Predictions of a model fitted to DFT for known or invented materials (not first-principles results):

When melt-quenched amorphous Al₃₁.₈Sc₃.₉Si₃.₅O₆₀.₇ is calculated with an ML model of a learned potential, the density ρ is 2.96 g/cm^3.
When melt-quenched amorphous Ta₁₆Sc₈Hf₅.₈Si₂.₂O₆₈ is calculated with ML-r2SCAN+rVV10 (remark: a learned potential made the glass), the energy of formation ΔEf is -3.32 eV per atom.